# Surrogate-model predictions for known or invented materials (not calculations)

Calculations on SrZnMnF6 (P312) with ML-r²SCAN+U and HSE06 yield an elastic stiffness C11 of 110 GPa.
With ML-r2SCAN, we obtain for Y2Au6Ga (P-3m1) an elastic stiffness C11 of 140 GPa.
With ML-r²SCAN+rVV10, we obtain for MgBe₇Te₈ (F4̄3m, cubic) an elastic stiffness C11 of 94 GPa.
Calculations on Y₆Bi₂SbTe₃ (C2/m, monoclinic) with ML-r²SCAN+rVV10 yield an elastic stiffness C11 of 122 GPa.
With ML-r2SCAN, we obtain for Mg₃NbAl₉Cu₅ (P4̄2m, tetragonal) an elastic stiffness C11 of 162 GPa.
With ML-r²SCAN+rVV10, we obtain for Gd₃Ga₂As₅ (Im3̄, cubic) an elastic stiffness C11 of 133 GPa.
With ML-r2SCAN, we obtain for Al₂AuO₂ (I4/mmm, tetragonal) an elastic stiffness C11 of 283 GPa.
With ML-r²SCAN+rVV10, we obtain for K₂PtS₂ (Immm, orthorhombic) an elastic stiffness C11 of 123 GPa.
Calculations on Fe4SiB14Mo35As10 (P4/mmm) with ML-r2SCAN yield an elastic stiffness C11 of 416 GPa.
With ML-r2SCAN, we obtain for Sr₂Pd₃Si₅ (Ibam, orthorhombic) an elastic stiffness C11 of 162 GPa.
Calculations on CaBiVO5 (P-1) with ML-r2SCAN yield an elastic stiffness C11 of 87 GPa.
Calculations on Mg₁₂Zr₃Sc₉Ir₈Au₄ (P6̄2m, hexagonal) with ML-r2SCAN yield an elastic stiffness C11 of 158 GPa.
With ML-r2SCAN, we obtain for Y₅Co₃Sn₆B₆Mo₂ (P6̄m2, hexagonal) an elastic stiffness C11 of 240 GPa.
Calculations on LaSc₂Ga₂ (I4/mmm, tetragonal) with ML-r2SCAN yield an elastic stiffness C11 of 98 GPa.
With ML-r2SCAN, we obtain for Mg12ZnNiPd10 (P21) an elastic stiffness C11 of 147 GPa.
Calculations on Pd4Pt5Cu (P4/mmm) with ML-r2SCAN yield an elastic stiffness C11 of 326 GPa.
With ML-r2SCAN, we obtain for Cu₅Zr (Cmmm, orthorhombic) an elastic stiffness C11 of 190 GPa.
With ML-r2SCAN, we obtain for Pd₉InZr₂ (P4/mmm, tetragonal) an elastic stiffness C11 of 246 GPa.
With ML-r²SCAN+U and HSE06, we obtain for Y₂Co₇Ag₆Ru₂O₂₀ (P2₁/c, monoclinic) an elastic stiffness C11 of 246 GPa.
Calculations on Sr₄GaU₃ (Pmm2, orthorhombic) with ML-r2SCAN yield an elastic stiffness C11 of 51 GPa.
With ML-r2SCAN, we obtain for PdCrS2 (P63/mmc) an elastic stiffness C11 of 141 GPa.
Calculations on Ca₄YScZn₆Ga₈ (P4mm, tetragonal) with ML-r2SCAN yield an elastic stiffness C11 of 108 GPa.
With ML-r2SCAN, we obtain for In₆GeP₂Te₃ (C2/m, monoclinic) an elastic stiffness C11 of 95 GPa.
With ML-r2SCAN, we obtain for Mg2Cr2Ge3SbRh8 (P4/mmm) an elastic stiffness C11 of 304 GPa.